Rough figures, taken from calculations and perturbed at random.

The approximate DFT-r2SCAN result for the segregation energy normalised per defect of a Σ19(331) grain boundary in Ir with a vacancy at the loose site is -1.59 eV.
The approximate DFT-r2SCAN segregation energy normalised per defect for a (11-22) grain boundary in Ru with C in hole 2 is about 0.1 eV.
Our approximate r2SCAN (VASP, on a learned potential's structure, grain ang: 15, mesh ang: 32, relaxed ang: 10) estimate of the segregation energy normalised per defect for the Σ27(552) boundary of Mo co-doped with C (interstitial site 2) and S (small-volume substitutional site) is -2.46 eV.
Going by approximate r2SCAN (Ansatz, relaxing), the segregation energy normalised per defect for a Σ3 twist (110) grain boundary in Mo with S in hole 1 and its roomy atom taken out and its tight atom taken out should be -1.9 eV.
Going by approximate r2SCAN (VASP, on a learned potential's structure, grain ang: 15, mesh ang: 32, relaxed ang: 10), the segregation energy normalised per defect for the Ir Σ11(113) GB with P substituted at its most open site should be about -1.4 eV.
In this work, the segregation energy normalised per defect for a Σ5(310) grain boundary in W with C in hole 1 at the approximate r2SCAN (Ansatz, on a learned potential's structure, mesh ang: 24, spin orbit: True) level is about -2.73 eV.
